| compound | symmetry | system | theory | remark | result |
|---|---|---|---|---|---|
| amorphous W78Fe22 oxide | - | - | ML-r2SCAN with HSE06's shift | a learned potential made the glass; this method failed a lab check | estimated Tauc optical gap 3.99 eV |
| Mg3Sn2Rh2C20F36 | P3 | Zn atom occupying a Mg lattice site | an ML model of the study of a defect (r2SCAN+rVV10, against HSE06's band edges) | further charges may be stable | defect formation energy for a midgap Fermi level, minimized over the allowed atomic chemical potentials 0.04 eV |
| glassy Zn–Zr–O (25 at.% Zn, 16.7 at.% Zr and 58.3 at.% O) | - | - | ML-r2SCAN | a learned potential made the glass | static relative permittivity εr 18.5 |
| SrBeAsCl | P4/nmm | - | ML-r2SCAN | - | mh 0.58 m_e |